Task: estimate the ML-HSE06, on the structure from r2SCAN+rVV10 result for Sc4In6Te15 (P-1).
Answer: high-frequency dielectric constant (HSE06) 9

Q: What does ML-r²SCAN give for Bi5Li5O15Si4 (P-3)?
A: The electronic contribution to the dielectric constant from r2SCAN is 5.3.

Task: estimate the ML-HSE06 result for ScCu2O4 (C2/c).
Answer: electronic contribution to the dielectric constant 6.5

Task: estimate the ML-r2SCANh result for BiGaO6Sr2 (I4/m).
Answer: electronic contribution to the dielectric constant 4.6

Q: What does ML-r2SCANh give for Be4CaMgP4 (P63)?
A: The electronic contribution to the dielectric constant is 8.

Q: What does ML-r²SCAN give for AlInTe5 (Cmc21)?
A: The electronic contribution to the dielectric constant from r2SCAN is 12.

Task: estimate the ML-HSE06 result for AsCsMgO4 (R-3).
Answer: electronic contribution to the dielectric constant 2.6

Q: What does ML-r²SCAN give for Ba3O14Sr3Ti4 (P-1)?
A: The electronic contribution to the dielectric constant is 4.9.

Task: estimate the ML-r²SCAN result for HfO8P2Sr (C2/m).
Answer: electronic contribution to the dielectric constant 2.8

Task: estimate the ML-HSE06 result for Dy2Mo2O7 (P-1).
Answer: electronic contribution to the dielectric constant 5.6

Q: What does ML-HSE06 give for Br20Fe5H2Na3 (P31m)?
A: The electronic contribution to the dielectric constant is 3.7.

Q: What does ML-r²SCAN give for Al2N4Sr3 (C2/c)?
A: The electronic contribution to the dielectric constant from r2SCAN is 5.1.

Task: estimate the ML-r²SCAN result for Ca2La2Ag2Se3S3 (Pmn21).
Answer: electronic contribution to the dielectric constant from r2SCAN 6.8

Task: estimate the ML-HSE06 result for ZnAl2S4 (Fd-3m).
Answer: electronic contribution to the dielectric constant 5.6

Task: estimate the ML-HSE06 result for AgErPdSe3Sr (Pc).
Answer: electronic contribution to the dielectric constant 8

Q: What does ML-HSE06 give for RbIrS2 (R-3m)?
A: The electronic contribution to the dielectric constant is 7.1.

Q: What does ML-HSE06 give for Cl3CsGa (P-1)?
A: The electronic contribution to the dielectric constant is 2.8.

Q: What does ML-r2SCAN and r2SCAN+rVV10 give for Br6Rb2Te (I4/m)?
A: The electronic contribution to the dielectric constant is 4.1.

Q: What does ML-HSE06 give for Be3OSe2 (P4/mmm)?
A: The electronic contribution to the dielectric constant is 5.0.

Task: estimate the ML-r²SCAN result for Ga3In2O9Sm (P63cm).
Answer: electronic contribution to the dielectric constant from r2SCAN 4.0

Q: What does ML-r²SCAN give for AlCsO4Ti (F-43m)?
A: The electronic contribution to the dielectric constant from r2SCAN is 2.8.

Task: estimate the ML-r²SCAN result for Cs2CeCu2Se4 (C2/m).
Answer: electronic contribution to the dielectric constant from r2SCAN 7.5

Task: estimate the ML-r²SCAN result for LaLiTe6Ti2 (Cmc21).
Answer: electronic contribution to the dielectric constant 16

Q: What does ML-r²SCAN give for AgTiO(PO4) (C2/c)?
A: The electronic contribution to the dielectric constant from r2SCAN is 4.5.

Task: estimate the ML-HSE06 result for SrCa5O6 (R3).
Answer: electronic contribution to the dielectric constant 3.3

Q: What does ML-r²SCAN give for Zn2Si3BO3F13 (Imm2)?
A: The electronic contribution to the dielectric constant from r2SCAN is 2.0.

Q: What does ML-r²SCAN give for CdHf2S6Sr (Pmn21)?
A: The electronic contribution to the dielectric constant from r2SCAN is 7.6.

Task: estimate the ML-r2SCAN and r2SCAN+rVV10 result for As4InSe9Y9 (P21).
Answer: electronic contribution to the dielectric constant 9

Task: estimate the ML-HSE06 result for BiBrCaMg (P4/nmm).
Answer: electronic contribution to the dielectric constant 7.1

Q: What does ML-HSEsol give for CdMgP6Si2Sr3 (P-1)?
A: The electronic contribution to the dielectric constant is 7.8.

Q: What does ML-r²SCAN give for wolframite-type GaNbO4?
A: The electronic contribution to the dielectric constant from r2SCAN is 5.0.

Task: estimate the ML-r²SCAN result for LaO13ScW3Zn (P2/c).
Answer: electronic contribution to the dielectric constant from r2SCAN 4.6